Estimates for ideal, clean interfaces

cubic LuRh2 (111) grown on cubic Fe3O4 (111); ML-r2SCAN+rVV10; work of separation: 3.27 J/m²
CsCl-type YbIn (110) grown on cubic YB12 (111); ML-r2SCAN+rVV10; work of separation: 3.49 J/m²
B2 VTc (110) grown on cubic Laves phase HfMo2 (110); ML-r2SCAN+rVV10; work of separation: 5.3 J/m²
orthorhombic SrNbO3 (100) grown on cubic Si (110); ML-r2SCAN+rVV10 (remark: this method failed a lab check: work of separation); work of separation: 2.18 J/m²
hexagonal NbAu2 (10-10) grown on AlB2-type YSi2 (10-10); ML-r2SCAN+rVV10; work of separation: 3.85 J/m²
P4/mmm NbRu(101) on P63/mmc La(0001); ML-r2SCAN+rVV10; work of separation: 3.09 J/m²
hexagonal NbN (10-12) grown on tetragonal BaTiO3 (100); ML-r2SCAN+rVV10 (remark: this method failed a lab check: work of separation); work of separation: 3 J/m²
trigonal PtSe2 (0001) grown on tetragonal TeO2 (110); ML-r2SCAN+rVV10 (remark: this method failed a lab check: work of separation); work of separation: 0.24 J/m²
β-ThCl4 (001) grown on rhombohedral CuGaO2 (01-12); ML-r2SCAN+rVV10; work of separation: 0.64 J/m²
orthorhombic Ru5Si3 (010) grown on tetragonal Si3Ge (112) [diamond structure (110)]; ML-r2SCAN+rVV10 (remark: this method failed a lab check: work of separation); work of separation: 4.36 J/m²
R-3c Ti2O3(0001) on F-43m ZrCoBi(110); ML-r2SCAN+rVV10 (remark: this method failed a lab check: work of separation); work of separation: 2.25 J/m²
tetragonal Ta5Ge3 (110) grown on fcc Au (110); ML-r2SCAN+rVV10; work of separation: 3.3 J/m²